# Output of a DFT surrogate for real and hypothetical materials

Calculations on AlCrFe2O6 (Pna21, orthorhombic) with ML-r2SCAN+U yield a predicted direct band gap of 2.0 eV. Calculations on Sr3In8Ag7Pt (P1) with ML-r²SCAN yield an interband ε2 at 3 eV of 8. Calculations on a Ge_Mg center in magnesium metagermanate (MgGeO3) (R-3, rhombohedral) with ML-DD-RSH-CAM (remark: further charges may be stable) yield a transition level ε(0/-) measured down from the CBM of 0.8 eV. With ML-r2SCANh, of the electrons alone, at long wavelengths, we obtain for KMo12S26Sc (P-6, hexagonal) an index of refraction of 2.9. With ML-r²SCAN, we obtain for Tc3AuN (Pm-3m) a mean vibrational frequency of 237 cm⁻¹. Calculations on B5Fe6Ge9Pr3 (Pm, monoclinic) with ML-r²SCAN yield an elastic constant C33 of 212 GPa. Calculations on Ti4Ta5In2 (C2/m) with ML-r²SCAN yield a solar absorptance at zero transmittance of 41 %. With ML-r²SCAN, we obtain for Pd2PtGe4 (Cmmm) (remark: probably metallic, and in good metals electrons carry most of the heat) a κL,min of 0.73 W/m-K. With ML-r2SCAN+rVV10, we obtain for CdSn4Te5 (Immm, orthorhombic) an electronic density of states N(EF) with SO coupling of 0.024 per eV per atom. Calculations on Ru4Ta3 (Immm, orthorhombic) with ML-r²SCAN yield a mean vibrational frequency of 152 cm⁻¹. With ML-GW (G₀W₀@HSE06), we obtain for Be2Hg2Se5Zn (I-4m2, tetragonal) a predicted minimum direct band gap with spin-orbit coupling of 1.7 eV. Calculations on GeHf8O32Si7 (I-4, tetragonal) with ML-PBE0 yield a ρ of 7.6 g/cm^3.